In0.65Ga0.35O1.5 glass by ML-DFT-r2SCAN (remark: a learned potential made the glass) => static dielectric constant 14.7
Si0.83Hf0.17O2 glass by ML-r²SCAN+rVV10 (remark: a learned potential made the glass) => Young's modulus 69 GPa
Y4PaSe3 in I4/mmm, (100) surface by ML-DFT-PBEsol => work function 2.91 eV
SrTa2O6 in C2221, neutral O vacancy, O-rich by ML-DFT-HSE06 => formation energy 6.19 eV
Rh(001) on NbC(110) (rock salt structure) by ML-r²SCAN+rVV10 (remark: this method failed a lab check) => work of separation 5.07 J/m²
Zn8GaSi7Sb16 in I-4, (114) surface by ML-DFT-r2SCAN => surface energy 0.65 J/m2
AgCaP in P63/mmc, #194, (10-10)-oriented surface by ML-DFT-r2SCAN => work function 3.14 eV
glassy Bi0.7Co0.3 by ML-DFT-r2SCAN (remark: a learned potential made the glass) => formation energy 0.21 eV/atom
H4O4Ti in P42/n, #86 by ML-DD-r²SCANH with spin-orbit coupling => estimated band gap 7.64 eV
ordered Ta0.8Nb0.2Rh in P4/mmm, #123 by ML-DFT-r2SCAN => formation energy -0.50 eV/atom
Al3N5Sr3 in Pc, #7 by ML-GW (G₀W₀@r²SCAN) => estimated band gap 3.65 eV
CsF5Pd in Imma, #74 by ML-DFT-r2SCAN => mean electron effective mass 2.07 m_e
fcc chromium, dilute-limit V incorporation by ML-DFT-r2SCAN => heat of solution from its element 0.13 eV
C15H9BrN2O3S in P-1, #2, N–C antisite pair, charge: 0 by ML-DFT-r2SCAN => energy to exchange two nearby atoms 0.54 eV
MoS3Sc2Se3 in Cc, #9, (100)-oriented surface by ML-r²SCAN+rVV10 => surface energy 0.26 J/m2
As3CaNaO9 in P-1, #2, (111)-oriented surface by ML-r²SCAN+rVV10 => ionization energy 7.56 eV
P63/mmc Mg(10-10) on P-31m CaSb2O6(10-11) by ML-r²SCAN+rVV10 with HSE06 band edges (remark: this method failed a lab check) => electron barrier 0.13 eV
bilayer Al2Si4O11 by ML-r²SCAN+rVV10 (remark: this method failed a lab check) => work of separation 0.239 J/m²
B19S7Sr3 in Pmn21, #31 by ML-DFT-r2SCAN => shear modulus 79 GPa
C9H7Ta3OS in P-1, #2 by ML-r²SCAN+rVV10 => shear modulus 12.9 GPa
NbO6PrSr2 in Pc, #7, O vacancy by ML-DD-RSH-CAM (remark: further charges may be stable; 4f levels left out) => transition level above valence band (+1/0) 5.15 eV
LuNbO4 in C2/c, F on O's site by ML-r²SCAN with HSE06 band edges (remark: further charges may be stable) => transition level above valence band (+1/0) 4.03 eV
As4Ga4SZn in R3m, #160, substitutional Si on the As site by ML-r²SCAN with HSE06 band edges (remark: further charges may be stable) => transition level above valence band (+1/0) 0.01 eV
AlHfSc in P63/mmc, #194, (21-30)-oriented surface by ML-r²SCAN+rVV10 => surface energy 1.91 J/m2